Surrogate-model predictions

At the ML-estimated HSE06 level, a nearest-neighbor pair of a C_i interstitial and fluorine substituting for silicon in silicon shows a pair binding energy for a Fermi level at the conduction band's bottom of 3.15 eV.